Approximate values: calculated results with some random noise added.

For a system consisting of migration of the Si_Rh–V_Rh pair in Rh, the approximate r2SCAN impurity-vacancy binding energy (positive for attraction) is about 0.08 eV.
Going by approximate r2SCAN, the impurity-vacancy binding energy (positive for attraction) for migration of the Ti_Ir–V_Ir pair in Ir should be -0.14 eV.
The approximate r2SCAN value of the impurity-vacancy binding energy (positive for attraction) for migration of the Zr_Cu–V_Cu pair in Cu is about 0.39 eV.
This section concerns vacancy-mediated vanadium diffusion on the Ti sublattice in Ti (P6_3/mmc, hexagonal, hcp) (remark: The search reached its limit of time before it had tried every likely hop, so a lower path is likelier than usual), whose impurity-vacancy binding energy (positive for attraction) in approximate r2SCAN is about 0.13 eV.
The approximate r2SCAN prediction for the impurity-vacancy binding energy (positive for attraction) of migration of the Ni_Cu–V_Cu pair in Cu is 0.07 eV.
We report the approximate r2SCAN impurity-vacancy binding energy (positive for attraction) for migration of the Pd_Rh–V_Rh pair in Rh as 0.15 eV.
Applied to vacancy-mediated vanadium diffusion on the Mo sublattice in Mo, approximate r2SCAN gives the impurity-vacancy binding energy (positive for attraction) as 0.0 eV.
With exchange and correlation described by approximate r2SCAN, the impurity-vacancy binding energy (positive for attraction) for Mg migration by the vacancy mechanism in Ti (P63/mmc, hcp, on Ti's site, paired with a vacancy of Ti) is about 0.1 eV.
Within approximate r2SCAN, the impurity-vacancy binding energy (positive for attraction) for migration of the Zn_W–V_W pair in W comes to about 0.28 eV.
